Learned estimates of DFT results for possibly hypothetical materials:

Calculations on a Cr(111)/TlF3(010) stack with ML-r²SCAN+rVV10 with HSE06 band edges (remark: this method failed a lab check) yield a ΦBn of -0.70 eV.

With ML-r²SCAN+rVV10, we obtain for non-crystalline (Nb2O5)0.72(Ga2O3)0.25(Bi2O3)0.03 (remark: a learned potential made the glass) an energy of formation of -2.63 eV atom⁻¹.

Calculations on the point defect Hg_{Te} in ordered Mg0.5Hg0.5Te (space group P-4m2) with ML-HSE06 (remark: further charges may be stable) yield a (0/−1) CTL above the VBM of 1.42 eV.

With ML-r2SCAN, we obtain for Pd2AgHg (space group P4mm) a ΔHf of -0.14 eV atom⁻¹.

Calculations on non-crystalline (SiO2)0.824(P2O5)0.1(Ta2O5)0.076 with ML-r2SCAN (remark: a learned potential made the glass) yield a static relative permittivity of 4.98.

With ML-r²SCAN+U, we obtain for Ca7LaNbTe28W7 (space group Imm2) an estimated energy band gap of 0.54 eV.

Calculations on HgZn2(SeH)Se2F (space group P21/m) with ML-HSE06+D3 yield an estimated energy band gap of 1.86 eV.

Calculations on ZnFeAl4Se8 (space group C2) with ML-r2SCAN yield an electron effective mass m* of 8.9 m_0.